Machine-learning estimates (not calculations):

Calculations on CaCl2(010) [Pnnm] deposited on SiC(100) [F-43m] with ML-r2SCAN+rVV10 (remark: this method failed a lab check) yield a W_sep of 1.30 J/m^2. With ML-r2SCAN+rVV10, we obtain for I4/mmm Na2HgO2(001) on I4/mmm WSi2(101) (remark: this method failed a lab check) a W_sep of 1.11 J/m^2. With ML-r2SCAN+rVV10, we obtain for I4/mmm Gd2BiO2(001) on Pbam PbZrO3(001) (remark: this method failed a lab check) a W_sep of 2.12 J/m^2. Calculations on Al(110) [Fm-3m] deposited on SiO2(101) [I-42d], lattice match 3 with ML-r2SCAN+rVV10 (remark: this method failed a lab check) yield a W_sep of 1.92 J/m^2. Calculations on P6/mmm TaB2(0001) on P63/mmc SrAgP(0001) with ML-r2SCAN+rVV10 (remark: this method failed a lab check) yield a W_sep of 1.48 J/m^2. With ML-r2SCAN+rVV10, we obtain for SiO2(10-10) [P3221] deposited on KYGe(110) [F-43m] (remark: this method failed a lab check) a W_sep of 2.37 J/m^2. With ML-r2SCAN+rVV10, we obtain for BaWO4(001) [I41/a] deposited on MnSe(100) [Fm-3m] (remark: this method failed a lab check) a W_sep of 0.82 J/m^2. With ML-r2SCAN+rVV10, we obtain for CdS(110) [F-43m] deposited on PbSe(110) [Fm-3m] (remark: this method failed a lab check) a W_sep of 0.72 J/m^2.